Machine-learning estimates, not calculations

According to ML-r²SCAN+rVV10, the TiC(100) [Fm-3m]/Ca2Sn(100) [Pnma] interface (remark: this method failed a lab check: work of separation) has a work of separation of 1.01 J/m².
At the ML-r²SCAN+rVV10 level, the TiAl(001) [P4/mmm]/CuAl2(110) [I4/mcm] interface shows a work of separation of 4.06 J/m².